Machine-learning estimates, not calculations

I41/amd TiO2(112) on Pnnm FeAs2(010) | estimated r²SCAN+rVV10 | work of separation 1.3 J/m²
Fd-3m HfMo2(110) on Pm-3m Fe4N(110) | estimated r²SCAN+rVV10 | work of separation 4.9 J/m²
cubic ScS(100) on top of cubic CsPbCl3(100) | estimated r²SCAN+rVV10 (remark: this method failed a lab check: work of separation) | work of separation 0.6 J/m²
cubic NdCd(100) on top of tetragonal CrO2(110) | estimated r²SCAN+rVV10 | work of separation 4.1 J/m²